Crystal & Space group & Theory & Remark & Result \\
\hline
Cmcm TiSi2(010) on I4/mmm Ba4As2O(001) & - & ML-r2SCAN+rVV10 with HSE06 band edges & this method failed a lab check & Φ$_{Bn}$ 0.20 eV \\
a-Si$_{0.93}$K$_{0.07}$O$_{0.832}$N$_{0.709}$ & - & ML-r2SCAN+rVV10 & a learned potential made the glass & ΔE$_{form}$ -1.98 eV per atom \\
Na3NbO4 & Pna21 & ML-HSE06 with spin-orbit coupling where it matters, over all directions & - & m$_e$* 0.62 m₀ \\
HfIrGa$_3$ (131) & Cmmm & ML-r²SCAN & - & workfunction 4.43 eV \\